README: all listed values are machine-learned estimates of what the stated method would give and should not be cited as calculations or measurements. Some random noise has been added.

In estimated HSE06, the pair stabilization energy (energy saved by combining two neutral defects into a neutral complex) associated with Zr at an interstitial site in the first coordination shell of a single Cl atom replacing O in quartz-type GeO2 is -0.8 eV.
Our estimated HSE06 estimate of the binding energy (drop in energy from two distant neutral defects to one neutral pair) for a single Mo atom replacing Ti and an interstitial Au atom side by side in anatase TiO2 is 0.0 eV.
If estimated HSE06 is used for the 1NN complex of Au at an interstitial site with the Si monovacancy in hafnon, HfSiO4, the resulting neutral binding energy (referenced to the two isolated neutral defects, positive if pairing is favoured) is 7.3 eV.
Property: pair stabilization energy (energy saved by combining two neutral defects into a neutral complex); system: the Bi_Sr substitutional defect immediately neighbouring a vacancy on the Ti sublattice in SrTiO3 (I4/mcm); estimated HSE06 value: 4.2 eV.
The value we adopt for the estimated HSE06 pair binding strength (energy by which the neutral pair lies below its separate neutral constituents) of the nearest-neighbour configuration of the C interstitial and the Ta interstitial in rutile GeO2 is about 1.55 eV.
The estimated HSE06 value of the complex binding energy (sum of the two neutral formation energies minus that of the neutral pair) for Sc substituting for In directly beside Au on the In sublattice in InP (F-43m) is about 0.08 eV.
[estimated HSE06] The defect binding energy (pair and separate parts all uncharged, positive means bound) for Li occupying one In site and a vacancy left by a missing P atom side by side in zinc-blende InP is 2.4 eV.
For the binding energy (energy released when two neutral defects form a neutral pair) of the Nb_i defect in the first coordination shell of H at an interstitial site in CeO2 (Fm-3m), estimated HSE06 yields 0.9 eV.
Entry for a complex of one Bi atom in place of a host O atom and Se at a site normally held by O at nearest-neighbour separation in bixbyite In2O3 (remark: all defects neutral): estimated HSE06 defect-defect binding energy = about 0.28 eV.
Note that the estimated HSE06 defect-pair binding energy for a defect pair in MgO (Fm-3m) with interstitial Cl next to Se on the O sublattice (remark: all defects neutral) is 0.6 eV.
The estimated HSE06 prediction for the binding energy of the O interstitial immediately neighbouring Al at a site normally held by In in InP (remark: all defects neutral) is 1.1 eV.
